# Approximate values from a learned model for known or invented materials (not first-principles results)

ML-r2SCAN+U predicts that trigonal SrCaMn2O6 (space group P3121) has a hole mass of 4.4 m_e.
ML-r2SCAN+U gives orthorhombic Pr2NiO4 (space group Cmce) a hole mass of 1.06 m_e.
ML-r2SCAN meta-GGA predicts that cubic La3NdTe6 (space group I213) has a hole mass of 0.71 m_e.
ML-r2SCAN+rVV10 predicts that tetragonal C2H3InO5 (space group I-42d) has a hole mass of 6.5 m_e.
ML-r2SCAN+rVV10 predicts that monoclinic BaZn2Bi9Cl9O12 (space group P21/c) has a hole mass of 4.0 m_e.
ML-r2SCAN+rVV10 gives monoclinic CO3Br (space group P2) a hole mass of 3.14 m_e.
ML-r2SCAN+U gives monoclinic LiBaAlV2Si3O12 (space group P21) a hole mass of 23.3 m_e.
ML-r2SCAN+rVV10 gives orthorhombic YLuBi2Pb2I2O14 (space group Aem2) a hole mass of 2.62 m_e.